Ba3V6BiIrSe4O18 (Cmcm) / ML-r2SCAN / shear modulus 28.6 GPa
Ni₂Se₃ (Fm-3m) / ML-PBEsol / shear modulus 36.7 GPa
Au4InSn12 (Im-3) / ML-r2SCAN / shear modulus 16.9 GPa
Ca2Au2Zn3 (C2/m) / ML-r2SCAN / shear modulus 25.5 GPa
Ba₄Ag₂Mn₂O₂(AsO₃)(AsO₄)₃ (P1) / ML-r²SCAN+U / shear modulus 23.1 GPa
ScCr₆As₄ (P-6m2) / ML-r2SCAN / shear modulus 59 GPa
ScMgAuHf (F-43m) / ML-r2SCAN / shear modulus 38.4 GPa
Ca2ZrPd9 (P4/mmm) / ML-r2SCAN / shear modulus 49 GPa
TaV₂Cr₄W₂ (I-4m2) / ML-r2SCAN / shear modulus 102 GPa
SbBO₃ (P2₁/m) / ML-r2SCAN / shear modulus 22.7 GPa
Hf₆ZnAs₂ (P-62m) / ML-PBEsol / shear modulus 80 GPa
Y₃BiSe₆ (P-1) / ML-r2SCAN / shear modulus 23.2 GPa
Co3Si3NiGeIr4 (Pm) / ML-r2SCAN / shear modulus 91 GPa
BiAg2O6 (P42/mnm) / ML-r2SCAN / shear modulus 41.8 GPa
TiV2Fe (Immm) / ML-r2SCAN / shear modulus 87 GPa
Sc₅Sn (Cmmm) / ML-r2SCAN / shear modulus 38.0 GPa